Estimates, from a fitted model

For each compound: ML-estimated band gap [eV]; ML-estimated volume per atom [Å³ per atom]; ML-estimated ion-clamped dielectric constant
In2PAs0.9Sb0.1 is 0.78 26.8 10.7
Ba2LaInSe5 is 2.3 30.4 6.0
Fe2Dy3Se7I is 0.8 24.9 7.8
Cs2GeI6 is 1.3 42.9 4.83
Rb2S10Pd is 1.8 25.8 5.1
BeGe3Te4 is 0.71 26.8 20.5
Hg3RuS4Br is 1.9 23.7 7.2
Sb2Se2.72S0.28 (Pnma) is 1.2 26.9 15.2
NaEuAs is 0.77 27.1 9.1
Pd0.95Pt0.05Se2 is 0.55 21.0 16.2
Nd4Se1.8Te1.2O4 is 1.9 20.6 7.3
Mg0.8Hg0.2Se is 2.2 26.4 5.2
MgGeAs2 is 1.5 24.3 9.7
RbCO2Br4 is 3.0 27.0 3.45
As0.94Sb0.06H9N2S4 is 2.9 13.21 3.37
V4ZnTeO14 is 2.3 14.12 4.07
K3Sb2Br9 is 2.5 35.9 4.19
Tb3CrSe5.2S0.8 is 0.9 22.4 9.5
AgAl0.78Ga0.22Te2 is 1.9 29.6 7.4
Al0.85Ga0.15As0.556Sb0.444 is 1.5 25.3 9.6
Re3S4F (P-1) is 1.7 18.85 8.9
Sr3PN (Pm-3m) is 1.3 25.4 7.3
Mg2TaN3 is 2.4 10.61 7.1
SnBr1.4Cl0.6 is 3.4 29.7 5.4